{"compound": "BaRhPtGe2", "space_group": "I-4m2", "method": "ML-r2SCAN meta-GGA", "rms electron group velocity at EF [×10⁵ m/s]": 5.0}
{"compound": "Pt2SnGe", "space_group": "P21/m", "method": "ML-r2SCAN meta-GGA", "incompressibility K [GPa]": 141}